{"formula": "VRh₃(110) deposited on tetragonal GeO₂(100)", "xc": "ML-r2SCAN+rVV10 with HSE06 band edges", "remark": "this method failed a lab check", "Schottky barrier Φ_n [eV]": 0.38}
{"formula": "BaAg₅(112̄1) deposited on GdScO₃(110)", "xc": "ML-r2SCAN+rVV10 with HSE06 band edges", "remark": "this method failed a lab check; 4f levels left out", "Schottky barrier Φ_n [eV]": 2.75}
{"formula": "Fm-3m Rh(100) on C2/m Lu2Si2O7(110), fit 2", "xc": "ML-r2SCAN+rVV10 with HSE06 band edges", "remark": "this method failed a lab check", "Schottky barrier Φ_n [eV]": 2.71}
{"formula": "HfB₂(101̄1) deposited on MgGeN₂(010)", "xc": "ML-r2SCAN+rVV10 with HSE06 band edges", "remark": "this method failed a lab check", "Schottky barrier Φ_n [eV]": 1.47}
{"formula": "Zr₃Te(101) deposited on Si₂N₂O(100)", "xc": "ML-r2SCAN+rVV10 with HSE06 band edges", "remark": "this method failed a lab check", "Schottky barrier Φ_n [eV]": 3.17}
{"formula": "Ag(111) deposited on TlBiTe₂(0001)", "xc": "ML-r2SCAN+rVV10 with HSE06 band edges", "remark": "this method failed a lab check", "Schottky barrier Φ_n [eV]": -0.44}
{"formula": "NdMg₂(110) deposited on AlN(0001)A", "xc": "ML-r2SCAN+rVV10 with HSE06 band edges", "remark": "this method failed a lab check; 4f levels left out", "Schottky barrier Φ_n [eV]": 2.56}
{"formula": "YbIn(100) deposited on BaHfN₂(001)", "xc": "ML-r2SCAN+rVV10 with HSE06 band edges", "remark": "this method failed a lab check", "Schottky barrier Φ_n [eV]": 0.45}